Within ML-r2SCAN+rVV10, monoclinic C7H16NPSi in P21/m is found to have an estimated bandgap energy of 4.2 eV. Within ML-DFT-r2SCAN, Sr3Ag9Ga2 in Immm is found to have an estimated bandgap energy of 0.0 eV. Within ML-r2SCAN+U+rVV10, rhombohedral O6 Si2 Te1 Zn1 in R3 is found to have an estimated bandgap energy of 2.9 eV. tetragonal Ba3 Dy2 Er1 Zn3 in I41/amd was studied in ML-DFT-r2SCAN (remark: 4f levels left out), where its estimated bandgap energy equals 0.0 eV.